Estimated by a model fitted to DFT

film of NbSe2(0001) (P6_3/mmc) on KYS2(10-14) (R-3m)
functional: estimated r2SCAN+rVV10
remark: this method failed a lab check: work of separation
work of separation per unit area: 0.4 J/m^2

film of ZrIr3(100) (Pm-3m) on ZrAl3(001) (I4/mmm)
functional: estimated r2SCAN+rVV10
work of separation per unit area: 7.1 J/m^2

film of CsAu(110) (Pm-3m) on SrIn2P2(0001) (P6_3/mmc)
functional: estimated r2SCAN+rVV10
work of separation per unit area: 1 J/m^2

Im-3m V(100) on Pm-3m Sc3InN(100)
functional: estimated r2SCAN+rVV10
work of separation per unit area: 2.9 J/m^2

film of PrCuS2(001) (P2_1/c) on ScAlN2(010) (Pmc2_1) [wurtzite (10-10)]
functional: estimated r2SCAN+rVV10
work of separation per unit area: 1.4 J/m^2

film of Co2FeAl(110) (Fm-3m) on MoN(11-20) (P6_3mc)
functional: estimated r2SCAN+rVV10
work of separation per unit area: 3.3 J/m^2

film of MoS2(0001) (P6_3/mmc) on In2Si2O7(110) (C2/m)
functional: estimated r2SCAN+rVV10
work of separation per unit area: 0.4 J/m^2

Pmmn Cu3Sn(100) on P63mc ZnO(10-10)
functional: estimated r2SCAN+rVV10
remark: this method failed a lab check: work of separation
work of separation per unit area: 1.3 J/m^2

P63/mmc InSe(0001) on P-3m1 SrZn2P2(0001)
functional: estimated r2SCAN+rVV10
work of separation per unit area: 0.5 J/m^2

Pnma MoO3(100) on P6/mmm Li3N(11-20)
functional: estimated r2SCAN+rVV10
work of separation per unit area: 1.7 J/m^2

P63/mmc Cd(10-11) on Pnma SrCaGe(001)
functional: estimated r2SCAN+rVV10
remark: this method failed a lab check: work of separation
work of separation per unit area: 1.3 J/m^2

film of TaP(001) (I4_1md) on BaSiO3(001) (P2_12_12_1)
functional: estimated r2SCAN+rVV10
remark: this method failed a lab check: work of separation
work of separation per unit area: 1.5 J/m^2

film of Sr2Ru3O10(100) (C2/m) on Cu2ZnGeSe4(101) (I-42m)
functional: estimated r2SCAN+rVV10
remark: this method failed a lab check: work of separation
work of separation per unit area: 0.7 J/m^2

Pm-3m LuPd(100) on I-42d CdSiAs2(110)
functional: estimated r2SCAN+rVV10
remark: this method failed a lab check: work of separation
work of separation per unit area: 2.6 J/m^2

film of ZrRu(100) (Pm-3m) on VS4(010) (C2/c)
functional: estimated r2SCAN+rVV10
remark: this method failed a lab check: work of separation
work of separation per unit area: 4.4 J/m^2

film of YPd3(110) (Pm-3m) on B(11-20) (R-3m)
functional: estimated r2SCAN+rVV10
remark: this method failed a lab check: work of separation
work of separation per unit area: 3.2 J/m^2